Learned estimates of DFT results for possibly hypothetical materials (not simulated directly)

| Crystal | Functional | Remark | Static relative permittivity εr |
|---|---|---|---|
| non-crystalline 42.9HfO2·20.1La2O3·27.3ZrO2·9.7Al2O3 | ML-r2SCAN | a learned potential made the glass | 20.7 |
| non-crystalline 37SnO2·23TiO2·22ZrO2·18ZnO | ML-r2SCAN | a learned potential made the glass | 18.8 |
| non-crystalline 53.2B2O3·27Al2O3·10.8TiO2·9SiO2 | ML-r2SCAN | a learned potential made the glass | 5.19 |
| non-crystalline Ge33Se35S32 | ML-r2SCAN | a learned potential made the glass | 7.21 |
| amorphous Zn73Sn14Ga13 oxide | ML-r2SCAN | a learned potential made the glass | 13.2 |
| non-crystalline 52In2O3·24Ga2O3·24Al2O3 | ML-r2SCAN | a learned potential made the glass | 13.2 |
| non-crystalline 51.5B2O3·48.5TiO2 | ML-r2SCAN | a learned potential made the glass | 8.0 |
| non-crystalline 68ZnO·32ZrO2 | ML-r2SCAN | a learned potential made the glass | 17.4 |
| non-crystalline 62.6Y2O3·37.4SiO2 | ML-r2SCAN | a learned potential made the glass | 15.3 |
| non-crystalline Ca25Si13Sb41S21 | ML-r2SCAN | a learned potential made the glass | 22.0 |
| amorphous Ta54Ti22Zr19Bi5 oxide | ML-r2SCAN | a learned potential made the glass | 21.9 |
| amorphous Si66Al34 oxynitride with 16% N | ML-r2SCAN | a learned potential made the glass | 5.81 |